ML-r²SCAN+U shifted to the HSE06 gap gives CaCuSi2O7 (C2, monoclinic) a birefringence at 589 nm of 1.10.

ML-r2SCAN meta-GGA predicts that La6CoPtSn2 (Cmmm, orthorhombic) has a crystal binding energy relative to isolated atoms of 4.73 eV per atom.